Within ML-HSE06 with spin–orbit coupling, In0.4375Ga0.5625As/Al0.125Ga0.875As on Ge(110) (remark: this method failed a lab check) is found to have an electron barrier from the first layer into the second of 0.34 eV. NdAlO3 in Pm-3m was studied in ML-DFT-r2SCAN, where its static permittivity equals 37.3. The Co_Tc–Tc_Co double antisite in CoTc7 in P-6m2, no. 187 (charge: 0) was studied in ML-DFT-r2SCAN, where its energy to exchange two nearby atoms equals 0.01 eV. ZnZrN2(110) surface in P42/mmc, no. 131 was studied in ML-r2SCAN+rVV10, where its ionization energy equals 4.46 eV. La2RhAl4Ge2 in I4/mmm, no. 139 was studied in ML-DFT-r2SCAN, where its plasma frequency equals 3.05 eV. Within ML-DFT-r2SCAN, Ni14PdCu in Amm2, no. 38 is found to have a bulk modulus of 206 GPa. K2MnSe2 in Ibam, no. 72 was studied in ML-DFT-HSE06, where its electronic permittivity equals 3.80. Within ML-r2SCAN+rVV10 on a learned potential's paths, vacancy-mediated magnesium self-diffusion in Ca3Mg2As2S2 in R-3m, no. 166 (ion charge: 2, path: the easiest) is found to have a migration barrier of 1.13 eV.